Estimates for ideal, clean interfaces

1. V(110) on O-ended PtCoO2(0001) (delafossite structure): ML-r2SCAN+rVV10 (remark: this method has passed no lab check, and failed one on pairs that react) work of separation 6.2 J/m²
2. P63/mmc Tm(0001) on P63/mmc Cd(10-11): ML-r2SCAN+rVV10 work of separation 2.3 J/m²
3. trigonal SnS₂ (0001) covered by monoclinic ZnV₂O₆ (001): ML-r2SCAN+rVV10 work of separation 0.2 J/m²
4. R-3m Ti5Al2C3(0001) on P42/mnm RuO2(101): ML-r2SCAN+rVV10 work of separation 5.6 J/m²
5. hexagonal Be (10-11) covered by cubic ScAs (100): ML-r2SCAN+rVV10 work of separation 1.4 J/m²
6. R3m GeTe(11-20) on P21/m TiS3(001): ML-r2SCAN+rVV10 work of separation 0.3 J/m²
7. tetragonal MnIr (101) covered by cubic Au (110): ML-r2SCAN+rVV10 work of separation 3 J/m²
8. orthorhombic DyCl₃ (010) covered by hexagonal LaGa₂ (10-11): ML-r2SCAN+rVV10 (remark: this method failed a lab check: work of separation) work of separation 0.6 J/m²
9. cubic KF (100) covered by orthorhombic ZnSb (100): ML-r2SCAN+rVV10 work of separation 0.1 J/m²
10. tetragonal MoSi₂ (101) covered by cubic ThSe (100): ML-r2SCAN+rVV10 work of separation 2.4 J/m²
11. cubic K₂Pt (111) covered by cubic VRh₃ (100): ML-r2SCAN+rVV10 (remark: this method failed a lab check: work of separation) work of separation 2 J/m²
12. rhombohedral Ba₂BiSbO₆ (01-12) covered by rhombohedral Ni₃Se₂ (10-11): ML-r2SCAN+rVV10 (remark: this method failed a lab check: work of separation) work of separation 0.8 J/m²
13. Fd-3m LaRu2(111) on C2/c SrAl4O7(100): ML-r2SCAN+rVV10 (remark: this method failed a lab check: work of separation) work of separation 1.6 J/m²
14. YTaO₄ (010)–RuAl (110) interface: ML-r2SCAN+rVV10 (remark: this method failed a lab check: a work of adhesion's change between two substrates) work of separation 1.2 J/m²
15. I4/mcm Co2B(110) on Immm V3B4(001): ML-r2SCAN+rVV10 work of separation 5 J/m²
16. hexagonal Zr₃Al₃C₅ (0001) covered by hexagonal Be (0001): ML-r2SCAN+rVV10 work of separation 2.6 J/m²